At the ML-r2SCAN level, La2Cs3Br9 in R-3c, rhombohedral shows a cell volume per atom of 40.2 Å^3/atom.